Estimates, from a fitted model

For each compound: ML-estimated formation enthalpy [eV/atom]; ML-estimated thermal conductivity λ [W/(cm K)]; ML-estimated average atomic volume [Å³]; ML-estimated Debye temperature [K]
ordered Sc₀.₅Al₀.₅N = -1.83 0.145 11.08 774
Mg₇H₂F₁₂ = -3.44 0.088 10.44 623
Ta3Si = -0.35 0.125 16.65 283
InTiFe₂ = -0.19 0.128 14.43 376
Nb2O0.9751S0.0098 = -1.44 0.202 14.03 446
Bi₂Rb₃I₆Cl₃ = -1.15 0.00236 40.8 122
HoNaH₅PO₇ = -2.07 0.0122 9.98 417
LuRbCl₄ = -2.50 0.0116 30.9 162
cubic Ge₃P₄ (#227) = -0.10 0.091 18.97 428
In3GaO6 = -2.00 0.093 12.17 449
ClORu = -0.93 0.104 16.20 267
Eu3Ga2GeTe4 = -1.19 0.0093 29.9 184
Mo₂LiCs₃O₈ = -2.25 0.0128 20.5 205
Br2O5 = 0.03 0.0219 15.94 222
CaNa₂O₂ = -2.23 0.090 13.89 554
GeWN₂ = -0.28 0.320 11.48 474
Hg₂TeO₄ = -0.81 0.0114 16.95 155
Bi₂Mn = -0.06 0.074 26.3 144
CaO₂ (calcium peroxide) = -2.26 0.055 12.15 556
IrGe₃ = -0.11 0.090 17.07 291
Na2HfCoBr8 = -1.44 0.0068 29.4 138
Cd₇Ti₆ = -0.10 0.284 18.99 276
Zr₃Ge = -0.62 0.095 20.8 283
Cd₆As₅Br₉Cl₆ = -0.83 0.0056 28.2 155